# ML estimates for materials that may not exist (not calculations)

Compound	Symmetry	Theory	Vibrational free energy (1000 K) [meV/atom]
Mg6Ni4As3P2O20	P-1	ML-r²SCAN+U	-178